These calculated values have been blurred a little, so none is exact

1. HfZrO4 in Pc, aluminum at the zirconium position next to yttrium at the hafnium position, ordered alloy phase: approximate HSE06 hybrid DFT association energy for (Al_{Zr}-Y_{Hf}) (q = 0) from Al_{Zr} (q = 0) + Y_{Hf} (q = 0) (isolated defects minus complex) 1.16 eV
2. Cu2O in Pn-3m, chlorine at the oxygen position next to nitrogen at the oxygen position: approximate HSE06 hybrid DFT (remark: Cl_O–N_O(-1) has rearranged away from the named sites; Cl_O–N_O can rearrange into a lower defect) (0/−) defect level above the top of the valence band 2.11 eV
3. alpha-Al2O3, fluorine at the oxygen position next to a hydrogen interstitial defect: approximate HSE06 hybrid DFT association energy for (F_{O}-H_{i}) (q = -2) from F_{O} (q = -1) + H_{i} (q = -1) (isolated defects minus complex) 0.27 eV
4. rutile TiO2 in P42/mnm, aluminum at the titanium position next to fluorine at the oxygen position: approximate HSE06 hybrid DFT (remark: sensitive to the host's soft mode) association energy for (Al_{Ti}-F_{O}) (q = +1) from Al_{Ti} (q = 0) + F_{O} (q = +1) (isolated defects minus complex) 0.38 eV
5. zinc-blende InP in F-43m, beryllium at the indium position next to cadmium at the indium position: approximate HSE06 hybrid DFT (remark: the host may rearrange around Be_In–Cd_In(0)) (0/2−) defect level above the top of the valence band 0.64 eV
6. HfO2 in Pca21, oxygen divacancy: approximate HSE06 hybrid DFT (0/2−) defect level above the top of the valence band 4.81 eV
7. hexagonal GaN, aluminum at the gallium position next to a gallium vacancy: approximate HSE06 hybrid DFT (0/−) defect level above the top of the valence band 1.19 eV
8. monoclinic ZrO2 in P21/c, Ca on Zr's site next to Ge on Zr's site: approximate HSE06 hybrid DFT (remark: the host may rearrange around Ca_Zr–Ge_Zr(0); the host may rearrange around Ca_Zr(0)) association energy for (Ca_{Zr}-Ge_{Zr}) (q = 0) from Ca_{Zr} (q = 0) + Ge_{Zr} (q = 0) (isolated defects minus complex) 1.06 eV
9. 4H-SiC in P63mc, arsenic at the silicon position next to vanadium at the silicon position: approximate HSE06 hybrid DFT association energy for Fermi energy at mid-gap (isolated defects minus complex) 0.34 eV
10. 2H-MoS2, selenium at the sulfur position next to a hydrogen interstitial defect: approximate HSE06 hybrid DFT association energy for (Se_{S}-H_{i}) (q = 0) from Se_{S} (q = 0) + H_{i} (q = 0) (isolated defects minus complex) -0.06 eV
11. alpha-quartz GeO2, germanium–oxygen divacancy: approximate HSE06 hybrid DFT (remark: the host may rearrange around v_Ge–v_O(0); v_Ge–v_O(0) may not be converged; v_Ge–v_O can rearrange into a lower defect) (0/2−) defect level above the top of the valence band 3.34 eV
12. diamond cubic Si, aluminum at a substitutional site next to a silicon self-interstitial: approximate HSE06 hybrid DFT (remark: Al_Si–Si_i(+2) has rearranged away from the named sites) association energy for (Al_{Si}-Si_{i}) (q = +2) from Al_{Si} (q = -1) + Si_{i} (q = +2) + h⁺ (isolated defects minus complex) 2.46 eV
13. cubic In2O3, tin at the indium position next to an oxygen vacancy: approximate HSE06 hybrid DFT association energy for (Sn_{In}-V_{O}) (q = +3) from Sn_{In} (q = +1) + V_{O} (q = +2) (isolated defects minus complex) -1.41 eV
14. fluorite-type CaF2, sulfur hopping between interstitial positions, -2 charge state: approximate r2SCAN meta-GGA (remark: r2SCAN's barrier changed by -0.87 eV from the smaller supercell to the larger, so it may not be converged in the cell's size; In r2SCAN a form with the displaced host atom further from the guest, or the host further rearranged, lies up to 0.8 eV below the lowest compact form; The lowest form's or the saddle's largest moves, in the smaller cell and then in HSE06, add up to over 0.8 Å, so HSE06's value is less sure) ΔE_m for migration in the (1 1 1) plane 0.09 eV
15. wurtzite AlN in P63mc, boron at the aluminum position next to boron at the aluminum position: approximate HSE06 hybrid DFT (+/0) defect level above the top of the valence band 0.56 eV
16. β-Ga2O3, sulfur at the oxygen position next to zirconium at the gallium position: approximate HSE06 hybrid DFT (remark: S_O–Zr_Ga(+5) may not be converged; the host may rearrange around S_O–Zr_Ga(+5); S_O(+4) may not be converged; the host may rearrange around S_O(+4)) association energy for (S_{O}-Zr_{Ga}) (q = +5) from S_{O} (q = +4) + Zr_{Ga} (q = +1) (isolated defects minus complex) -1.84 eV
17. zinc-blende GaSb, bromine hopping between interstitial positions, -1 charge state: approximate r2SCAN meta-GGA (remark: In r2SCAN, at the highest saddle, a mostly filled level lies 0.26 eV above the host's conduction edge, so with that method's gap the defect may not hold this charge there) 3D migration barrier 0.71 eV
18. hafnon (HfSiO4), lanthanum at the hafnium position next to titanium at the hafnium position: approximate HSE06 hybrid DFT association energy for (La_{Hf}-Ti_{Hf}) (q = +1) from La_{Hf} (q = +1) + Ti_{Hf} (q = 0) (isolated defects minus complex) 0.74 eV
19. quartz (SiO2) in P3221, carbon at the silicon position next to nitrogen at the oxygen position: approximate HSE06 hybrid DFT (remark: C_Si–N_O(+2) has rearranged away from the named sites; the host may rearrange around C_Si–N_O(+1)) (2+/+) defect level above the top of the valence band 0.7 eV
20. zinc-blende BAs, titanium hopping between interstitial positions, +1 charge state, unpaired electrons: 3: approximate r2SCAN meta-GGA (remark: If the spin changes on the way, to 1 unpaired electrons, the barrier in r2SCAN could be as low as 2.75 eV; If the spin changes on the way, to 1 unpaired electrons, the barrier in HSE06 could be as low as 2.76 eV) 3D migration barrier 3.28 eV
21. Si2N2O in Cmc21, B on Si's site next to N on O's site: approximate HSE06 hybrid DFT (2+/+) defect level above the top of the valence band 0.89 eV
22. tungstenite (WS2) in P63/mmc, carbon at the sulfur position next to nitrogen at the sulfur position: approximate HSE06 hybrid DFT association energy for neutral defects (isolated defects minus complex) 0.46 eV
23. hexagonal BN, beryllium at the boron position next to a nitrogen vacancy: approximate HSE06 hybrid DFT association energy for neutral defects (isolated defects minus complex) 5.17 eV
24. rhombohedral YOF, sulfur hopping between interstitial positions, +2 charge state: approximate r2SCAN meta-GGA (remark: In r2SCAN a form with the displaced host atom further from the guest, or the host further rearranged, lies up to 0.6 eV below the lowest compact form; In r2SCAN the search met a form with two or more host atoms on other elements' sites, 2.3 eV under the path's top) ΔE_m for migration in the (0 0 1) plane 1.49 eV